# Machine-learning estimates for possibly hypothetical materials

Crystal  Space group  System  Method  Result
C16H28Cl2F6P2V  P-1  -  ML-DFT-HSE06  estimated direct gap Eg^dir 4.0 eV
Ca2Ir5GaB2  P4/mbm  -  ML-DFT-r2SCAN  interband ε2 at 3 eV 12
CdHgSe2  Pmn2_1  (110) facet  ML-r2SCAN+rVV10  estimated band gap at the surface 0.1 eV
AgAu3Sc2In2O8  Cm  -  ML-DFT-r2SCAN  K 133 GPa